# Properties predicted by machine learning for possibly hypothetical materials

AlInNiTe₆ (Cc, No. 9); ML-r2SCAN+U and HSE06; effective g33 along the optimum direction 123 mV m/N
AlCrO₆Y₂ (R3, No. 146); ML-PBEsol+U; effective g33 along the optimum direction 66 mV m/N
Ba2MgN2 (Cmc21); ML-r²SCAN; effective g33 along the optimum direction 61 mV m/N
HfOSe (P213); ML-r²SCAN; effective g33 along the optimum direction 27 mV m/N
In8Al23BiP32 (P-42m); ML-r2SCAN+rVV10 and r2SCAN; effective g33 along the optimum direction 12 mV m/N
GaPS₂Se₂ (C2, No. 5); ML-r2SCAN+rVV10 and r2SCAN; effective g33 along the optimum direction 32 mV m/N
Al₃PSb₂Se₉Tl₆ (Fdd2, No. 43); ML-r2SCAN+rVV10 and r2SCAN; effective g33 along the optimum direction 92 mV m/N
GaTi3C3N (Pm); ML-r²SCAN; effective g33 along the optimum direction 22 mV m/N